| formula | theory | remark | work of separation [J/m²] |
|---|---|---|---|
| MgPSe3(0001) on SrN6(011), fit 3 | ML-r²SCAN+rVV10 | this method failed a lab check | 0.21 |
| Im-3m Li(111) on Pnma NiSi(111) | ML-r²SCAN+rVV10 | this method failed a lab check | 2.55 |
| Cu3TaSe4(110) on TbNiSb(110) | ML-r²SCAN+rVV10 | this method failed a lab check | 1.36 |
| Im-3m Mo(100) on P-4m2 InGaP2(112) [zincblende (110)] | ML-r²SCAN+rVV10 | this method failed a lab check | 3.32 |
| Ta(110) on AgAlS2(101) | ML-r²SCAN+rVV10 | this method failed a lab check | 2.45 |
| W2C(101) on Bi2Te3(0001), fit 2 | ML-r²SCAN+rVV10 | this method failed a lab check | 2.04 |
| ZnSe(110) on Y3Al5O12(110) | ML-r²SCAN+rVV10 | this method failed a lab check | 1.17 |
| In(101) on GaP(110) | ML-r²SCAN+rVV10 | this method failed a lab check | 0.86 |
| Al(100) on Li3TaO4(001) | ML-r²SCAN+rVV10 | this method failed a lab check | 0.80 |
| F-43m GaP(100) on Imma Zn2SnO4(100) [spinel (110)] | ML-r²SCAN+rVV10 | this method failed a lab check | 1.98 |
| Pm-3m SrMg(100) on Fm-3m Rh2P(110) | ML-r²SCAN+rVV10 | this method failed a lab check | 2.66 |
| PdCoO2(0001) on Ag3AsS4(010) | ML-r²SCAN+rVV10 | this method failed a lab check | 2.81 |
| ScAlO3(100) on Sb2Te3(0001) | ML-r²SCAN+rVV10 | this method failed a lab check | 0.35 |
| Sn(110) on AlB2-type YSi2(11-20), fit 3 | ML-r²SCAN+rVV10 | this method failed a lab check | 1.11 |
| MgAl2O4(111) on Cu(100) | ML-r²SCAN+rVV10 | this method failed a lab check | 2.09 |
| AgInS2(110) on HgF2(100) | ML-r²SCAN+rVV10 | this method failed a lab check | 1.59 |